1. zirconium sulfate [C2/c]: ML-DFT (r2SCAN) ε$_∞$ (r2SCAN) 3.0
2. NbRh$_3$O$_4$F$_6$ [Pnma]: ML-DFT (r2SCAN) (remark: without LO-TO splitting) ω$_{max}$(Γ) 814 cm⁻¹